monolayer antimonene/NbC(100) interface / ML-r2SCAN+rVV10 / unrelaxed work of separation: 0.76 J/m²
a-Al2O3–HfO2–Y2O3 (57.6 mol% Al2O3, 30.5 mol% HfO2, 11.9 mol% Y2O3) / ML-r2SCAN+rVV10 (remark: a learned potential made the glass) / formation energy: -3.42 eV/atom